# Learned estimates of DFT results for known or invented materials (not simulated directly)

With ML-r2SCAN+rVV10, we obtain for MoO3(100) on top of PrBr3(10-10) (remark: this method failed a lab check) an interfacial work of separation of 0.16 J m-2.

Calculations on BaZnO2(01-12) on top of Ba2BiSbO6(10-11) with ML-r2SCAN+rVV10 (remark: this method failed a lab check) yield an interfacial work of separation of 1.43 J m-2.

Calculations on LiPd(10-11) on top of Ta(111) with ML-r2SCAN+rVV10 (remark: this method failed a lab check) yield an interfacial work of separation of 3.32 J m-2.

Calculations on F-43m GaSb(100) on I4/mmm Ba2ZrS4(001) with ML-r2SCAN+rVV10 (remark: this method failed a lab check) yield an interfacial work of separation of 0.58 J m-2.

Calculations on LuNbO4(110) on top of SrWO4(001) with ML-r2SCAN+rVV10 (remark: this method failed a lab check) yield an interfacial work of separation of 1.20 J m-2.

Calculations on Ca2SiO4(100) on top of Cu2ZnSiS4(110), lattice match 2 with ML-r2SCAN+rVV10 (remark: this method failed a lab check) yield an interfacial work of separation of 0.75 J m-2.

With ML-r2SCAN+rVV10, we obtain for LaCuO2(11-20) on top of La2Si2O7(001) (remark: this method failed a lab check) an interfacial work of separation of 1.23 J m-2.

Calculations on Cmcm ScSi(010) on Cmc21 Mg2PN3(100) with ML-r2SCAN+rVV10 (remark: this method failed a lab check) yield an interfacial work of separation of 1.35 J m-2.

Calculations on NiSb2(110) on top of FeAs2(101) with ML-r2SCAN+rVV10 (remark: this method failed a lab check) yield an interfacial work of separation of 1.76 J m-2.

With ML-r2SCAN+rVV10, we obtain for InGaAs2(112) [zincblende (110)] on top of RbLaO2(10-14) (remark: this method failed a lab check) an interfacial work of separation of 0.56 J m-2.

Calculations on SrCaGe(001) on top of Ta5B6(010) with ML-r2SCAN+rVV10 (remark: this method failed a lab check) yield an interfacial work of separation of 2.18 J m-2.

Calculations on V3Sb(110) on top of monoclinic ZrO2(11-1) with ML-r2SCAN+rVV10 (remark: this method failed a lab check) yield an interfacial work of separation of 2.77 J m-2.